# Neural-network predictions for known or invented materials

Formula & Symmetry & System & Theory & Remark & Result \\
\hline
orthorhombic Cl4Li2Mg & No. 74 & - & ML-r2SCAN+rVV10 & without LO-TO splitting & top zone-centre optical mode 388 cm^-1 \\
InP/Hg0.4375Cd0.5Mg0.0625Se, (001) orientation, at the in-plane lattice constant of InP0.875Sb0.125 & - & - & ML-HSE06+SOC & this method failed a lab check & valence-band offset (InP minus Hg0.4375Cd0.5Mg0.0625Se) 0.05 eV \\
cubic AlIr2W(331) slab & No. 225 & - & ML-r²SCAN & - & electron work function 4.92 eV \\
KNaTeOF6 & P21/c & - & ML-HSE & - & predicted band gap E_g 5.47 eV \\
monoclinic CaCl2P2Sr3 & No. 8 & - & ML-r2SCAN+rVV10 & - & m_h 3.4 m₀ \\
AlAs1−xSbx (x = 0.125)/In0.875Ga0.125As0.6875P0.3125, (001) orientation, at the in-plane lattice constant of InP & - & - & ML-HSE06+SOC & this method failed a lab check & conduction-band offset (In0.875Ga0.125As0.6875P0.3125 minus AlAs0.875Sb0.125) -0.66 eV \\
tetragonal CaCdO2 & No. 123 & - & ML-r²SCAN & - & κ_L (avg., isotopically pure, 300 K, r2SCAN-BTE) 12.2 W/(m K) \\
orthorhombic BaKO7ThU & No. 74 & temperature: 300 & ML-r²SCAN & - & κ_L (avg., isotopically pure, 300 K, r2SCAN-BTE) 1.81 W/(m K) \\
R-3 CrI3(0001) on Cmce KO(111) & - & - & ML-r2SCAN+rVV10 with HSE06 band edges & - & valence-band offset (CrI3 minus KO) -0.28 eV \\
Rb3VO2S2 & Fmm2 & - & ML-r2SCAN+rVV10 & - & incompressibility 24.9 GPa \\
cubic CoGe53(210) slab & No. 216 & - & ML-RPBE & - & RPBE-calculated nitrogen adsorption energy ΔE_N* 0.74 eV \\
hexagonal AgIn2Pd4Y & No. 187 & - & ML-r²SCAN & - & shear modulus G 32.2 GPa \\
a-Te49Se26Ge25 & - & - & ML-r2SCAN+rVV10 & a learned potential made the glass & ΔE_form -0.03 eV per atom \\
orthorhombic BeCsNdSe3 & No. 63 & - & ML-HSE & 4f levels left out & predicted band gap E_g 2.86 eV \\
orthorhombic O15Pb5Ti4Zr & No. 35 & Pm_Pb & ML-HSE & further charges may be stable; 4f levels left out & (+1/0) thermodynamic transition level above the valence band edge 3.00 eV \\
ScTi2PtN & I4/mcm & - & ML-r2SCAN, quasi-harmonic to first order & - & average linear CTE at 300 K (r2SCAN) 7.3 10⁻⁶/K \\
hexagonal MgTe2Y6 & No. 189 & - & ML-r²SCAN & - & incompressibility 54 GPa \\
RhTe2–monolayer h-BN interface & - & - & ML-r2SCAN+rVV10 & - & unrelaxed work of separation W_sep 0.25 J m⁻² \\
tetragonal SSb2Ti5(101) slab & No. 140 & - & ML-r²SCAN & - & surface energy per unit area 1.44 J m⁻² \\
hexagonal SnYZn(10-12) slab & No. 194 & - & ML-GGA-PBEsol & - & electron work function 4.06 eV \\
orthorhombic As2Ga3 & No. 71 & - & ML-r²SCAN & - & shear modulus G 33.9 GPa \\
cubic As7La8P & No. 216 & - & ML-r2SCANh & - & optical dielectric constant 11.8 \\
monoclinic Na16NbO48Ta15(001) slab & No. 8 & - & ML-r²SCAN & - & surface energy per unit area 0.98 J m⁻² \\
tetragonal In3Mg & No. 139 & - & ML-r²SCAN & - & plasma energy ħω_p 8.88 eV \\
cubic Ba4Np3O12Sc & No. 229 & - & ML-HSE & - & predicted band gap E_g 2.90 eV \\
Zr2Si(211)/LuN(100) Schottky contact & - & - & ML-r2SCAN+rVV10 with HSE06 band edges & this method failed a lab check & Φ_Bn -0.14 eV \\
Sr0.5Pb0.5Zr0.5Hf0.5O3/YScO3, (001) orientation, at the in-plane lattice constant of PbSnO3 & - & - & an ML model of a dielectric-dependent hybrid+SOC & this method failed a lab check & conduction-band offset (YScO3 minus Sr0.5Pb0.5Zr0.5Hf0.5O3) 1.52 eV \\
monoclinic Al2Cu4La3 & No. 12 & - & ML-r²SCAN & - & shear modulus G 19.0 GPa \\
a-Si0.8Sr0.2O1.8/Si insulator-semiconductor interface & - & - & ML-r2SCAN with hybrid band edges & a learned potential made the glass; this method failed a lab check & electron barrier height 2.44 eV \\
amorphous Nb64B27Lu9 oxide & - & - & ML-r2SCAN with HSE06's shift & a learned potential made the glass; this method failed a lab check & predicted E_g (Tauc) 4.29 eV \\
amorphous Al61Y39 oxynitride with 9% N & - & - & an ML model of a learned potential & - & specific mass 3.94 g/cm^3 \\
Cu(111)/V2C(111) & - & - & ML-r2SCAN+rVV10 & this method failed a lab check & reversible work per unit area to separate the interface into two free surfaces 3.14 J m⁻² \\